HoMnPS in P-3m1 by ML-r2SCAN meta-GGA => bulk modulus 68 GPa
Sn(PO4)H in Pnma by ML-r2SCAN meta-GGA => bulk modulus 36 GPa